A fitted model's guesses

With ML-r2SCAN+rVV10, we obtain for Ga2Sr3Sb4 [No. 15] a me* of 0.41 m_0. With ML-r2SCAN+U, we obtain for ZrMnS3 [No. 161] a me* of 1.45 m_0. With ML-r2SCAN+rVV10, we obtain for NiZn28Mg7Cs2Te37 [No. 4] a me* of 5.2 m_0. Calculations on UBi3Rb3S8 [No. 166] with ML-r2SCAN+rVV10 yield a me* of 6.8 m_0. Calculations on Ba17Si7O32 [No. 119] with ML-DFT-r2SCAN yield a me* of 1.57 m_0. With ML-r2SCAN+rVV10, we obtain for SrGe3Se4 [No. 6] a me* of 0.31 m_0. With ML-r2SCAN+rVV10, we obtain for CaAgRb2Cl5 [No. 36] a me* of 0.51 m_0. Calculations on KHfAsSe [R3m] with ML-DFT-r2SCAN yield a me* of 0.50 m_0. With ML-r2SCAN+rVV10, we obtain for C6H7AuN2O3Ca [No. 14] a me* of 2.05 m_0. Calculations on HfMnMg2N4 [No. 10] with ML-DFT-r2SCAN yield a me* of 0.72 m_0. Calculations on Sn3PbO8 [No. 148] with ML-r2SCAN+rVV10 yield a me* of 0.196 m_0. Calculations on TiCdCu2Te4 [No. 121] with ML-DFT-r2SCAN yield a me* of 1.34 m_0.